a Cu2Sb/3C-SiC(001) Schottky junction was studied in ML-r2SCAN with HSE06 band edges (remark: this method failed a lab check), where its electron barrier height equals 0.39 eV.